Rough figures, taken from calculations and perturbed at random.

We report the approximate r2SCAN with HSE06 band edges hole Schottky barrier for the Si(110)/Sc3Si5 interface, with interfacial Ti (remark: this method failed its lab check) as about 0.84 eV.
System: the Zn_Ga-Ga_As complex in GaAs; functional: approximate DFT-HSE06; (−1/−2) charge transition level above the VBM: 1.30 eV.
Result for S migration by the interstitial mechanism in Al2O3 (R-3c, corundum, charge +2), approximate DFT-r2SCAN level, three-dimensional migration energy: 1.81 eV.
Using approximate r2SCAN+rVV10 with HSE06 band edges, we find that the valence band step from HfSeS to HfS2 for a HfSeS/HfS2 van der Waals heterostructure (remark: this method failed a lab check: barrier for holes) is about -0.83 eV.
Estimated three-dimensional migration energy for titanium-vacancy-assisted migration of titanium-site zinc in rock-salt TiC (Fm-3m) (remark: The search reached its limit of time before it had tried every likely hop, so a lower path is likelier than usual; The C atoms round a vacancy of Ti can bond to each other in many ways, of which a search meets only some) (approximate DFT-r2SCAN): 5.78 eV.
The short answer is that the approximate DFT-r2SCAN (0/−1) charge transition level above the VBM for the Li_i-Ti_Hf complex in baddeleyite-type HfO2 is 3.7 eV.
Approximate DFT-r2SCAN | B_Ge or B_Si at the Ge/Si0.25Ge0.75(001) heterointerface (1.59×10¹⁴ cm⁻²) (remark: the alloy is an ordered stand-in) | dopant segregation energy (interface minus Ge bulk) | about -0.10 eV
Question: For an interfacial N_Ge or N_Si defect in the Si0.75Ge0.25/Si(110) heterostructure (1.19×10¹⁴ cm⁻²) (remark: another sort of site lies lower; the alloy is an ordered stand-in), what is the dopant energy difference (Si0.75Ge0.25 interior minus Si interior) in approximate DFT-HSE06? Answer: about -0.3 eV.
For reference, the approximate DFT-r2SCAN dopant segregation energy (interface minus Si bulk) for Te in place of Ge or Si at the interface of Si0.5Ge0.5 on Si(001) (0.84×10¹⁴ per cm²) (remark: the alloy is an ordered stand-in) is 0.03 eV.
[approximate DFT-r2SCAN] The binding energy of the complex (> 0 is attractive) for Sc_Mg[+1] + V_Mg[0] -> (Sc_Mg-V_Mg)[+1] for the V_Mg-Sc_Mg complex in MgO is 0.4 eV.
Q: What is the approximate DFT-HSE06 binding energy of the complex (> 0 is attractive) for neutral pair from neutral constituents for Zn on Ga's site next to interstitial Li in wurtzite GaN (P63mc)? A: about 3.91 eV.
The approximate DFT-HSE06 value of the binding energy of the complex (> 0 is attractive) for neutral pair from neutral constituents for Cl on Te's site next to a vacancy of Zn in ZnTe (F-43m) is about 2.96 eV.
Approximate DFT-r2SCAN predicts the activation energy for diffusion (Ea) for ruthenium-vacancy-assisted migration of ruthenium-site titanium in Ru to be 4.9 eV.
Within approximate DFT-r2SCAN, the 3D migration energy Em (upper bound) for diffusion of interstitial germanium in monoclinic ZrO2 (P2_1/c, neutral) comes to about 2.70 eV.
For the valence band step from Al0.375Ga0.625N to Al0.9375Ga0.0625N for the Al0.9375Ga0.0625N/Al0.375Ga0.625N heterojunction, strained to Al0.375Ga0.625N (0001) (remark: this method failed a lab check: barrier for holes), the approximate HSE06 + SOC value is about -0.14 eV.
Result for Hf on Al's site next to La on Al's site in alpha-Al2O3 (R-3c) (remark: some electrons of Hf_Al–La_Al(-2) may be the host's own; the host may rearrange around Hf_Al–La_Al(-2); some electrons of Hf_Al(-2) may be the host's own), approximate DFT-HSE06 level, binding energy of the complex (> 0 is attractive) for Hf_Al[−2] + La_Al[0] -> (Hf_Al-La_Al)[−2]: 0.70 eV.
The approximate DFT-HSE06 number for the (0/−2) charge transition level above the VBM of the Zn_Sn-N_O complex in rutile SnO2 (P4_2/mnm) is 2.7 eV.
